Within ML-DFT-PBEsol, Fe7Sc8 in P4/mmm is found to have an energy gain of the FM state over the most stable alternative spin configuration of 0 meV per magnetic atom.
Within ML-DFT (r2SCAN), orthorhombic Sn5FeSi6O18 in P212121 is found to have an energy gain of the FM state over the most stable alternative spin configuration of 0 meV per magnetic atom.
orthorhombic CdCoSnO4 in Imma was studied in ML-r2SCAN+U, where its energy gain of the FM state over the most stable alternative spin configuration equals -4 meV per magnetic atom.
Within ML-DFT (r2SCAN), orthorhombic CuRhOs in Cmcm is found to have an energy gain of the FM state over the most stable alternative spin configuration of 0 meV per magnetic atom.